Machine-learning estimates, not calculations

ML-estimated HSE06 gives the 1NN complex of the K_i defect with the S-on-N substitution in wurtzite AlN an energy gain upon S_N(0) + K_i(+1) → S_N–K_i(+1) of 0.18 eV. surrogate HSE06 gives one Na atom in place of a host Si atom as a nearest neighbour of the C-on-Si substitution in α-quartz SiO2 a pair binding energy (C_Si(+1) + Na_Si(+1) → C_Si–Na_Si(+2)) of 1.44 eV.